| Crystal | Symmetry | System | Functional | Remark | Result |
|---|---|---|---|---|---|
| CrO₂(110) [P4₂/mnm]/PbClF(001) [P4/nmm] | - | - | ML-r2SCAN+rVV10 | this method failed a lab check | work of separation 0.6 J/m² |
| Mn | I4₁/amd, no. 141 | dilute Ga dopant | ML-r2SCAN | - | heat of solution from its element -0.6 eV |
| 1L-MoS₂/TiSe₂ | - | - | ML-r2SCAN+rVV10 | - | unrelaxed work of separation 0.3 J/m² |
| 1L-BiOBr/Sc(0001) | - | - | ML-r2SCAN+rVV10 with HSE06 band edges | this method failed a lab check | electron barrier -0.7 eV |
| ZrGa₆ | I4/mmm, no. 139 | (001) surface | an ML model of the study of adsorption in HSE06+D4 (starting from r2SCAN's structures) | - | adsorption energy of O by HSE06+D4 0.2 eV |
| Be₅Nb₂VZn₁₀Cu₁₂ | Ima2, no. 46 | - | ML-r2SCAN | - | estimated band gap 0.0 eV |
| BiInSeS₂ | P2₁/m, no. 11 | S-on-Se antisite defect (S_Se), growth conditions giving the lowest defect formation energy | ML-r2SCAN with HSE06 band edges | further charges may be stable | formation energy with Fermi level in mid gap 0.0 eV |
| CsLiNpO₃ | Cmcm, no. 63 | neutral vacant O site (Va_O), in the oxygen-rich limit | ML-r2SCAN0 | - | formation energy 6.0 eV |